Output of a DFT surrogate for known or invented materials (not first-principles results):

At the ML-r²SCAN+rVV10 level, Sc12Sb5As5P2 (space group P21/m) shows an elastic constant C66 of 48 GPa.
At the ML-r2SCAN level, tetragonal ScRhIn5 (space group #123) shows an elastic constant C66 of 29 GPa.
According to ML-r²SCAN+rVV10, monoclinic Pr3ZrGa3 (space group #11) has an elastic constant C66 of 41 GPa.
According to ML-r2SCAN, LuFeC (space group P42/mmc) has an elastic constant C66 of 55 GPa.
According to ML-r2SCAN, Ba2Pd3PtGa4 (space group P-4m2) has an elastic constant C66 of 1 GPa.
According to ML-r2SCAN, orthorhombic Cu2P (space group #63) has an elastic constant C66 of 38 GPa.
According to ML-r2SCAN, orthorhombic KSmP2Te6 (space group #19) has an elastic constant C66 of 11 GPa.
According to ML-r2SCAN, Ni3CuGa (space group Fmmm) has an elastic constant C66 of 106 GPa.
At the ML-r2SCAN level, BaSr3LiAl4N7 (space group P21) shows an elastic constant C66 of 68 GPa.
According to ML-r2SCAN, La2Zn8Ge (space group Amm2) has an elastic constant C66 of 46 GPa.
According to ML-r2SCAN, tetragonal CuGa8 (space group #139) has an elastic constant C66 of 10 GPa.
At the ML-r2SCAN level, tetragonal Ti4SbZn3 (space group #139) shows an elastic constant C66 of 56 GPa.